- AlAs(001) contacted by ScNi2Ga: ML-r2SCAN with HSE06 band edges (remark: this method failed a lab check) n-type barrier height 0.55 eV